Estimated by a model fitted to DFT

{"formula": "3C-SiC", "case": "vacancy-assisted diffusion of substitutional O on Si sites, +1 charge state", "xc": "ML-predicted HSE06", "migration barrier [eV]": 7.47}
{"formula": "tetragonal ZrO2", "case": "Ar hopping between interstitial positions, neutral", "xc": "ML-predicted r2SCAN", "migration barrier [eV]": 1.43}
{"formula": "α-quartz GeO2", "case": "Mn hopping between interstitial positions, +3 charge state", "xc": "surrogate HSE06", "migration barrier [eV]": 0.35}
{"formula": "zinc-blende ZnS", "case": "W hopping between interstitial positions, neutral", "xc": "surrogate r2SCAN", "migration barrier [eV]": 1.14}
{"formula": "YOF", "sg": "R-3m", "case": "Hf migration by the interstitial mechanism, rhombohedral, charge +4", "xc": "ML-predicted r2SCAN", "migration barrier [eV]": 2.34}
{"formula": "GaAs", "case": "Ag hopping between interstitial positions, +2 charge state", "xc": "estimated r2SCAN", "migration barrier [eV]": 0.44}